Rough figures, taken from calculations and perturbed at random

crystal & space group & case & method & remark & result \\
\hline
monoclinic HfO$_{2}$ & P2$_{1}$/c & $\mathrm{S_{O}}$–$\mathrm{Ba_{Hf}}$ complex & approximate HSE06 & - & (0/-2) charge transition level above the VBM 3.03 eV \\
α-Al$_{2}$O$_{3}$ & - & $\mathrm{Cu_{i}}$–$\mathrm{Mg_{Al}}$ complex & approximate HSE06 & the host may rearrange around Mg_Al–Cu_i(-2); Mg_Al–Cu_i can rearrange into a lower defect; the host may rearrange around Cu_i(-1) & binding energy (energy released on pairing) for ($\mathrm{Mg_{Al}}$–$\mathrm{Cu_{i}}$)[-2] formed from $\mathrm{Mg_{Al}}$[-1] + $\mathrm{Cu_{i}}$[-1] -0.58 eV \\
4H-SiC & - & $\mathrm{v_{Si}}$–$\mathrm{Ti_{Si}}$ complex & approximate HSE06 & Ti_Si–v_Si(+1) can rearrange into a lower defect; Ti_Si–v_Si(0) can rearrange into a lower defect; Ti_Si–v_Si can rearrange into a lower defect & (+1/0) charge transition level above the VBM 0.47 eV \\